# Learned estimates of DFT results for known or invented materials

crystal & method & remark & static dielectric constant ε$_{0}$ \\
\hline
amorphous Al$_{34.5}$Si$_{8}$Ca$_{1.8}$O$_{28.4}$N$_{27.3}$ & ML-r²SCAN & a learned potential made the glass & 9.4 \\
amorphous Si34C30Sr19Zn17 oxide & ML-r²SCAN & a learned potential made the glass & 7.31 \\
amorphous Ag41Ge59 & ML-r²SCAN & a learned potential made the glass & 24.9 \\
amorphous Si-K-P-O (cation ratio Si:K:P = 47:30:23) & ML-r²SCAN & a learned potential made the glass & 5.33 \\